Estimated by a model fitted to DFT

Crystal, Method, Remark, Work of separation [J/m²]
Fm-3m La(111)/Pm-3m HfRu(100) interface, ML-r2SCAN+rVV10, -, 4.43
Pm-3m LaCd(100)/R-3m CaCN2(01-12) interface, ML-r2SCAN+rVV10, this method failed a lab check: work of separation, 0.75